Calculated results with some random noise added

With approximate HSE06, we obtain for the nearest-neighbour pair of one F atom in an interstitial position and C occupying one Si site in α-quartz SiO2 in P3221 (remark: some electrons of C_Si–F_i(-3) may be the host's own; C_Si–F_i(-3) may not be converged; C_Si–F_i can rearrange into a lower defect) a distance of the -2/-3 level below the conduction band of 0.19 eV.